# Machine-learning estimates for real and hypothetical materials (not calculations)

| crystal | symmetry | functional | ab-plane hole mass [mₑ] |
|---|---|---|---|
| BeLi2Se4Sn | I-4 | ML-r2SCAN+rVV10 | 0.9 |
| BrO8PaS2 | R3 | ML-r²SCAN | 13 |
| Gd2O5Re | P4/n | ML-r²SCAN | 5 |
| Sc3Al2CrO9 | P-3m1 | ML-r2SCAN+U | 4 |
| H6K2RuTi | P-3m1 | ML-r²SCAN | 18 |
| AcNaS2 | R-3m | ML-r2SCAN+rVV10 | 2.6 |
| AgBr2Li | R-3m | ML-r2SCAN+rVV10 | 1.2 |
| K2POF5 | I4mm | ML-r2SCAN+rVV10 | 6 |
| F6LiMgTl | P4_2nm | ML-r²SCAN | 4 |
| MgN2Zr | P6_3/mmc | ML-r²SCAN | 1.1 |
| Cl5IOsRb2 | I4mm | ML-r2SCAN+rVV10 | 2.2 |
| CeH6LiNa | P-31c | ML-r2SCAN+rVV10 | 5 |
| Cl6LiNp | P-31m | ML-r2SCAN+rVV10 | 12 |
| N2Rb2S | R-3m | ML-r2SCAN+rVV10 | 5 |
| Fr2K5O2Cl3 | I4/mmm | ML-r2SCAN+rVV10 | 1.2 |
| CaCl6Li2Mn | R3 | ML-r2SCAN+U+rVV10 | 8 |
| ordered Cs0.5Rb0.5Li2BaCdF7 | I4/mmm | ML-r²SCAN | 2.7 |
| Ag4Br12Cl6K2Tc3 | R-3m | ML-r2SCAN+rVV10 | 1.7 |
| Ag2CS4Zn | I-42m | ML-r²SCAN | 1.0 |
| Ba2C6CaN6O6 | R-3 | ML-r²SCAN | 8 |
| Al2In2Mo2S13 | P-4 | ML-r2SCAN+rVV10 | 5 |
| NaYSe2 | R-3m | ML-r2SCAN+rVV10 | 0.7 |
| Cu2F8RbTl | I422 | ML-r²SCAN | 23 |
| Fr4NiP2 | R-3m | ML-r2SCAN+rVV10 | 2.4 |
| Ca3CdNb2O9 | I-4 | ML-r²SCAN | 4 |
| Hg4PbS5 | I4 | ML-r2SCAN+rVV10 | 1.1 |
| Sr3Y2UO9 | P-3m1 | ML-r²SCAN | 1.9 |
| K2Pb(OH)6 (potassium hexahydroxoplumbate(IV)) | R-3 | ML-r²SCAN | 8 |
| Cl2Cs2F2Hg | I4/mmm | ML-r2SCAN+rVV10 | 1.7 |
| Co6Ge6Ni5O34Sr3 | R-3 | ML-r2SCAN+U | 10 |
| HfMoO6Sb | P-31c | ML-r2SCAN+U | 7 |
| Cl8K2Mg3 | R-3m | ML-r²SCAN | 5 |